Rough figures, taken from calculations and perturbed at random

Crystal  Symmetry  Case  Method  Remark  Result
α-Al2O3  -  Cl on O's site next to Zn on Al's site  approximate HSE06  -  transition level for +1/0 relative to the VBM 1.05 eV
monoclinic HfO2  -  interstitial H in the first coordination shell of an interstitial O atom  approximate HSE06  -  ε(+2/+1) referenced to the valence band edge 0.73 eV
HfZrO4  Pc  C in place of one O atom next to a Si_Hf substitution, an ordered alloy  approximate HSE06  -  E(+2/+1) − E_VBM 3.42 eV
4H-SiC  P63mc  S on C's site next to Sc on Si's site  approximate HSE06  at or just beyond a band edge in HSE06  location of ε(+1/-1) above the valence band edge 2.95 eV
ZB GaAs  -  nearest-neighbor pair of the Ga vacancy and In in place of one Ga atom  approximate HSE06  In_Ga–v_Ga can rearrange into a lower defect  0/-1 level relative to the VBM 0.05 eV
hexagonal GaN  -  complex of a Mg_Ga substitution and Mn in place of one Ga atom  approximate HSE06  -  transition level for 0/-1 relative to the VBM 1.06 eV
ZrSiO4  I41/amd  P_Si-V_Si pair  approximate HSE06  P_Si–v_Si(+1) can rearrange into a lower defect; the host may rearrange around P_Si–v_Si(+1); P_Si–v_Si can rearrange into a lower defect  ε(+1/0) referenced to the valence band edge 2.58 eV
β-Si3N4  -  nearest-neighbour configuration of a single Si atom replacing N and Ge occupying one Si site  approximate HSE06  Ge_Si–Si_N(+1) can rearrange into a lower defect; the host may rearrange around Ge_Si–Si_N(+1); Ge_Si–Si_N can rearrange into a lower defect  position of the +2/+1 level above the VBM 1.4 eV
wurtzite ZnO  P63mc  first-neighbour pair formed by the Li_Zn substitutional defect and S occupying one O site  approximate HSE06  Li_Zn–S_O(+5) can rearrange into a lower defect; Li_Zn–S_O(+5) may not be converged; Li_Zn–S_O(+3) has rearranged away from the named sites; Li_Zn–S_O(+3) may not be converged  thermodynamic +5/+3 level above the valence band 0.13 eV
silicon  -  nearest-neighbour configuration of the H_i defect and an empty Si lattice site  approximate HSE06  -  transition level for 0/-1 relative to the VBM 0.67 eV
SiGe, ordered as zinc blende (the real alloy is random)  -  single As atom replacing Si next to a single Si vacancy  approximate HSE06  As_Si–v_Si(+1) can rearrange into a lower defect; As_Si–v_Si(0) can rearrange into a lower defect  ε(+1/0) referenced to the valence band edge 0.3 eV
anatase (TiO2)  -  N on O's site next to interstitial H  approximate HSE06  the host may rearrange around N_O–H_i(+8); N_O–H_i(+8) may not be converged; N_O–H_i(+6) may not be converged  ε(+8/+6) − E_V 1.15 eV
bixbyite In2O3  -  complex of a Ga_In substitution and Zn at an In site  approximate HSE06  -  0/-1 charge-state transition energy above the VBM 0.96 eV
h-BN  P63/mmc  C substituting for B  approximate HSE06  -  transition level above valence band (+1/0) 3.56 eV
hexagonal La2O3  -  one Y atom in place of a host La atom and the Zr-on-La substitution on neighbouring sites  approximate HSE06  -  E(+1/-1) − E_VBM 5.39 eV
monoclinic ZrO2  -  complex of one F atom in place of a host O atom and a single Cl atom replacing O at nearest-neighbour separation  approximate HSE06  -  position of the +2/+1 level above the VBM 4.89 eV
wurtzite AlN  P63mc  vacancy on the N sublattice and the Y-on-Al substitution side by side  approximate HSE06  at or just beyond a band edge in HSE06  thermodynamic -2/-3 level above the valence band 5.99 eV
α-quartz SiO2  P3221  F_i interstitial  approximate HSE06  F_i can rearrange into a lower defect  ε(0/-1) − E_V 2.25 eV
bixbyite Y2O3  -  vacancy on the Y site beside N substituting for O  approximate HSE06  -  transition level for +4/+2 relative to the VBM 0.69 eV